# A fitted model's guesses for known or invented materials (not calculations)

RuCu2Ga (P2/m) | ML-DFT-r2SCAN | interband part of Im ε(ω) at a photon energy of 2 eV 20.2
Pd4GaIn3 (R3) | ML-DFT-r2SCAN | bulk/shear modulus ratio 3.26
Sr4Ti2Ni3Bi5Sb (Fmm2) | ML-r2SCAN+rVV10 | CIE 1976 lightness 71.5
Sr4AlInBi2Te10 (Cmc21) | ML-r2SCAN+rVV10 shifted to the HSE06 gap | refractive index at 589 nm 4.05
Li2Ti4I9Cl3 (P-31m) | ML-r2SCAN+rVV10 | in-plane (ab) hole effective mass 4.9 m₀
La5SbS4 (I4/mmm) | ML-r2SCAN+rVV10 | reflectivity at the dip wavelength 17.3 %
ZrSn2O6 (P-31m), Na_i | ML-r2SCAN, against HSE06's band edges | deepest defect energy level (above the VBM or below the CBM, whichever is closer) 0.61 eV
InSe (0001) [R3m] covered by Ti9Se2 (010) [Pbam] | ML-r2SCAN+rVV10 | interfacial dipole -0.96 eV